Machine-learning estimates, not calculations

At the estimated DFT-HSE06 level, a pair made of Ga on the Mg site and Sb on the Mg site (Ga_{Mg}–Sb_{Mg}) in MgO shows a binding energy (positive if they attract) (Ga_Mg(-1) + Sb_Mg(-1) → Ga_Mg–Sb_Mg(-2)) of 0.3 eV.
According to surrogate DFT-HSE06, a pair made of a substitutional As dopant and a Li interstitial defect (As_{Si}–Li_{i}) in Si has a binding energy (positive if they attract) (As_Si(+1) + Li_i(+1) → As_Si–Li_i(+2)) of -0.47 eV.